Calculated results with some random noise added

HfO2 [Pca21], complex of carbon in place of one oxygen atom and a carbon atom occupying an oxygen site / approximate HSE06 (remark: a level of C_O–C_O may be missing) / transition level for +1/0 relative to the VBM 3.36 eV
α-Al2O3, V_O-H_i pair / approximate HSE06 / transition level above valence band (-1/-3) 7.83 eV